Estimated by a model fitted to DFT

We ran ML-predicted r2SCAN+rVV10 on Fm-3m Pt(110) on Fm-3m K2Pt(110) (remark: this method failed a lab check: work of separation) and found that its work of separation is 2.21 J/m².

When Cmcm SnSe(010) on Pnma SrH2(011) is calculated with ML-predicted r2SCAN+rVV10, the work of separation is 0.59 J/m².

When V3Sb(111) grown on FeNi3(100) is calculated with ML-predicted r2SCAN+rVV10, the work of separation is 4.5 J/m².

When Fm-3m Pb(100) on C2/m Ni3Sn4(100) is calculated with ML-predicted r2SCAN+rVV10, the work of separation is 1.91 J/m².

We ran ML-predicted r2SCAN+rVV10 on TiTe2(0001) grown on Rh2P(111) and found that its work of separation is 1.46 J/m².

We ran ML-predicted r2SCAN+rVV10 on the N-terminated MoN(11−20)–Nb(110) interface (remark: this method has passed no lab check, and failed one on pairs that react) and found that its work of separation is 3.98 J/m².

We ran ML-predicted r2SCAN+rVV10 on Al(111) grown on MgAl2O4(111) (remark: this method failed a lab check: work of separation) and found that its work of separation is 2.34 J/m².

When SrNb4O6(001) grown on Ti2O(0001) is calculated with ML-predicted r2SCAN+rVV10, the work of separation is 2.82 J/m².